Surrogate-model predictions

* GaAs [F-43m], Cu on interstitial sites carrying total charge +2, zinc-blende: ML-HSE06 migration barrier 0.45 eV
* TiC, W_C with a neighbouring V_C, rock-salt: ML-predicted r2SCAN long-range migration barrier 4.76 eV
* β-Ga2O3, La on Ga's site next to Zr on Ga's site: estimated HSE06 stabilization energy of the pair in La_Ga(+1) + Zr_Ga(+1) → La_Ga–Zr_Ga(+2) -0.12 eV
* monoclinic HfO2 [P21/c], F_i defect next to a single C interstitial: ML-estimated HSE06 binding energy (attraction positive) for C_i(-2) + F_i(-1) → C_i–F_i(-3) 0.11 eV
* CuAu-type InGaAs2, interstitial fluorine next to an extra, interstitial gallium atom, an ordered alloy: surrogate HSE06 binding energy evaluated at the valence band's top 0.99 eV
* ZrN [Fm-3m], As_N with a neighbouring V_N, rock-salt: ML-predicted r2SCAN hopping barrier for long-range diffusion 3.88 eV
* bulk hexagonal BN, +3 state of diffusing Lu interstitials: ML-predicted r2SCAN hopping barrier for long-range diffusion 0.83 eV
* crystalline InGaZnO4, with Ga and Zn ordered in rows, Ca on Zn's site next to interstitial Cr: surrogate HSE06 binding energy (positive if they attract) (Ca_Zn(0) + Cr_i(+1) → Ca_Zn–Cr_i(+1)) 0.16 eV
* orthorhombic Si2N2O, C-on-N substitution paired with Sc occupying one Si site at nearest-neighbour distance: surrogate HSE06 binding energy with pair and constituents neutral 0.4 eV
* HfZrO4 [Pc], O monovacancy immediately neighbouring a single W atom replacing Hf, an ordered alloy: ML-HSE06 (remark: shallow levels aren't counted) transition level for 0/-1 relative to the VBM 4.44 eV
* zinc-blende InP, Sr at a site normally held by In with O at a site normally held by P as its nearest neighbour: ML-HSE06 binding energy evaluated at the valence band's top 1.23 eV
* silicon, nearest-neighbour configuration of an interstitial Na atom and Sb on the Si sublattice: ML-predicted HSE06 binding energy (positive if they attract) (Fermi level at the conduction band's bottom) -0.05 eV
* HfSiO4 [I41/amd], Br substituting for O next to the C_Hf substitutional defect: ML-HSE06 pair binding energy (Br_O(+1) + C_Hf(+2) → Br_O–C_Hf(+3)) 1.54 eV
* baddeleyite (ZrO2), single Sr atom replacing Zr in the first coordination shell of Ta at a site normally held by Zr: ML-predicted HSE06 Fermi-level-dependent binding energy at mid-gap 0.51 eV
* GeO2, +1 state of B(i), rutile: surrogate r2SCAN diffusion barrier 1.58 eV
* gallium phosphide (GaP), complex of the lithium interstitial and the vanadium interstitial: estimated hybrid DFT (HSE06) (remark: shallow levels aren't counted) transition level ε(+1/0) measured from the VBM 2.03 eV
* fluorite CaF2, S-on-F substitution in the first coordination shell of a single Cl atom replacing F: ML-HSE06 binding energy (positive if they attract) (Cl_F(0) + S_F(0) → Cl_F–S_F(0)) 0.89 eV
* α-Al2O3, sulfur substituting for oxygen beside carbon in place of one aluminum atom: ML-predicted HSE06 binding energy (positive if they attract) (C_Al(-1) + S_O(0) → C_Al–S_O(-1)) 1.95 eV
* SiC, interstitial Ta atoms in the +3 charge state, 3C: ML-HSE06 migration energy 2.11 eV
* AlN [P63mc], Lu atom at an interstitial site [+1], wurtzite: estimated r2SCAN migration barrier 1.5 eV
* diamond (C), N_C-O_C complex: surrogate HSE06 (remark: shallow levels aren't counted) CBM-referenced depth of ε(+1/0) 3.09 eV
* rutile TiO2, Fe in place of one Ti atom paired with a missing Ti atom: surrogate HSE06 (remark: shallow levels aren't counted) CBM-referenced depth of ε(-5/-6) 0.06 eV
* rhombohedral LaAlO3, Na_La substitutional defect and a single Si atom replacing Al side by side: ML-HSE06 energy gain upon Na_La(0) + Si_Al(+1) → Na_La–Si_Al(+1) 0.14 eV
* zinc-blende BAs, -1 state of interstitially diffusing Sb: ML-r2SCAN long-range migration barrier 1.56 eV
* α-quartz SiO2 [P3221], Li interstitial beside Al substituting for Si: estimated HSE06 complex binding energy, Al_Si(-1) + Li_i(-1) → Al_Si–Li_i(-2) -0.27 eV
* molybdenite (MoS2) [P63/mmc], Be on Mo's site next to O on S's site: surrogate HSE06 charge-conserving binding energy for Be_Mo(-2) + O_S(0) → Be_Mo–O_S(-2) 0.25 eV
* zinc-blende AlAs, Re atom at an interstitial site with charge +3: estimated HSE06 migration barrier 1.73 eV
* wurtzite BeO [P63mc], Si_Be-Zn_Be complex: surrogate HSE06 (remark: shallow levels aren't counted) energy of the -2/-4 transition above the valence band top 9.13 eV
* rutile SnO2, +4 state of the interstitial S atom: surrogate r2SCAN migration energy 1.62 eV
* wurtzite GaN [P63mc], complex of a S atom occupying a N site and interstitial Be: surrogate HSE06 fixed-charge binding energy (q = +1) -0.38 eV
* bixbyite Y2O3, Cu_i, q = +2: estimated r2SCAN migration barrier 0.93 eV